ThRhPb (space group Amm2) by ML-r²SCAN => absorption of a small sphere in water (700 to 1350 nm) 4.09 μm²/μm³
Ni3Ga2Ti (space group P-3m1) by ML-r²SCAN => absorption of a small sphere in water (700 to 1350 nm) 6.59 μm²/μm³
cubic V₂CuIr (space group #216) by ML-r²SCAN => absorption of a small sphere in water (700 to 1350 nm) 3.19 μm²/μm³
cubic LaFAgIn (space group #216) by ML-r²SCAN => absorption of a small sphere in water (700 to 1350 nm) 5.31 μm²/μm³
monoclinic Y₄Rh₂Zn₃ (space group #12) by ML-r²SCAN => absorption of a small sphere in water (700 to 1350 nm) 5.95 μm²/μm³
rhombohedral CaSn₄ (space group #166) by ML-r²SCAN => absorption of a small sphere in water (700 to 1350 nm) 2.55 μm²/μm³
tetragonal Zr₂Ni (space group #140) by ML-r²SCAN => absorption of a small sphere in water (700 to 1350 nm) 3.51 μm²/μm³
tetragonal BaSrCd₂Cu₄ (space group #107) by ML-r2SCAN+rVV10 => absorption of a small sphere in water (700 to 1350 nm) 4.92 μm²/μm³
cubic Th₃Np₉Zn₈In₂₈ (space group #216) by ML-r²SCAN => absorption of a small sphere in water (700 to 1350 nm) 3.50 μm²/μm³
rhombohedral RhMn₄ (space group #166) by ML-r²SCAN => absorption of a small sphere in water (700 to 1350 nm) 5.07 μm²/μm³
orthorhombic Y₂Pt₁₂Sb₇ (space group #25) by ML-r²SCAN => absorption of a small sphere in water (700 to 1350 nm) 5.14 μm²/μm³
orthorhombic Mg₂Cu₂In (space group #71) by ML-r²SCAN => absorption of a small sphere in water (700 to 1350 nm) 3.32 μm²/μm³
tetragonal TaPd₄Pt₄ (space group #139) by ML-r²SCAN => absorption of a small sphere in water (700 to 1350 nm) 3.93 μm²/μm³
tetragonal LaYRh₂ (space group #123) by ML-r²SCAN => absorption of a small sphere in water (700 to 1350 nm) 5.97 μm²/μm³
Mg2Rh3Ga (space group Cmmm) by ML-r²SCAN => absorption of a small sphere in water (700 to 1350 nm) 7.46 μm²/μm³
tetragonal WNi₄Si₂ (space group #140) by ML-r²SCAN => absorption of a small sphere in water (700 to 1350 nm) 4.91 μm²/μm³